Values estimated by a neural network for materials that may not exist (not first-principles results)

Sr$_{5}$Cu$_{6}$ (space group Cmmm)
functional: ML-r2SCAN meta-GGA
ε$_{2}$ at 1.5 eV excluding the intraband (Drude) term: 15

ZrIn$_{4}$FeP$_{35}$Au$_{14}$ (space group R3m)
functional: ML-r2SCAN meta-GGA
ε$_{2}$ at 1.5 eV excluding the intraband (Drude) term: 10

MgPdZn (space group Imma)
functional: ML-r2SCAN meta-GGA
ε$_{2}$ at 1.5 eV excluding the intraband (Drude) term: 17

Pt$_{3}$CuPd (space group C2/c)
functional: ML-r2SCAN meta-GGA
ε$_{2}$ at 1.5 eV excluding the intraband (Drude) term: 38